ML estimates for real and hypothetical materials:

Q: What does ML-r2SCAN+rVV10 give for melt-quenched amorphous SiO2–P2O5–ZrO2 (75.7 mol% SiO2, 13 mol% P2O5, 11.3 mol% ZrO2) (remark: a learned potential made the glass)?
A: The ρ is 2.53 g/cm³.

Task: estimate the ML-r2SCAN+rVV10 result for melt-quenched amorphous Ga30Zr15Se55 (at.%) (remark: a learned potential made the glass).
Answer: ρ 5.00 g/cm³

Task: estimate the ML-r2SCAN+rVV10 result for melt-quenched amorphous MgO–SiO2–P2O5–B2O3 (36.1 mol% MgO, 34.8 mol% SiO2, 16.1 mol% P2O5, 12.9 mol% B2O3) (remark: a learned potential made the glass).
Answer: ρ 2.45 g/cm³

Task: estimate the ML-r2SCAN+rVV10 result for melt-quenched amorphous Ba45Te33Se22 (at.%) (remark: a learned potential made the glass).
Answer: ρ 5.22 g/cm³

Task: estimate the ML-r2SCAN+rVV10 result for melt-quenched amorphous Bi2O3–SnO2 (43.9 mol% Bi2O3, 56.1 mol% SnO2) (remark: a learned potential made the glass).
Answer: ρ 7.73 g/cm³

Q: What does ML-r2SCAN+rVV10 give for amorphous Ge41S26Ag14Bi19 (remark: a learned potential made the glass)?
A: The ρ is 5.76 g/cm³.

Task: estimate the ML-r2SCAN+rVV10 result for melt-quenched amorphous K2O–HfO2–SiO2 (43.9 mol% K2O, 33.1 mol% HfO2, 23 mol% SiO2) (remark: a learned potential made the glass).
Answer: ρ 4.28 g/cm³

Task: estimate the ML-r2SCAN+rVV10 result for melt-quenched amorphous ZnO–GeO2–Al2O3 (61.5 mol% ZnO, 26.8 mol% GeO2, 11.7 mol% Al2O3) (remark: a learned potential made the glass).
Answer: ρ 4.69 g/cm³

Task: estimate the ML-r2SCAN+rVV10 result for melt-quenched amorphous Pb37Mg28Te9Se26 (at.%) (remark: a learned potential made the glass).
Answer: ρ 6.16 g/cm³

Q: What does ML-r2SCAN+rVV10 give for melt-quenched amorphous TeO2–HfO2–TiO2 (58 mol% TeO2, 29 mol% HfO2, 13 mol% TiO2) (remark: a learned potential made the glass)?
A: The ρ is 6.17 g/cm³.

Q: What does ML-r2SCAN+rVV10 give for melt-quenched amorphous Ba0.52Si0.48O0.61N0.58 (remark: a learned potential made the glass)?
A: The ρ is 4.55 g/cm³.

Q: What does ML-r2SCAN meta-GGA give for a-Ta37W27Mo26Fe10 (at.%) (remark: a learned potential made the glass)?
A: The ρ is 14.82 g/cm³.